Crystal	Symmetry	Theory	Average volume per atom [Å^3/atom]
La2Zr3Sc2Nb3Si8	Pnma	ML-r2SCAN	19
Mg3Sc8Ga3IrPd	C2/m	ML-r2SCAN	20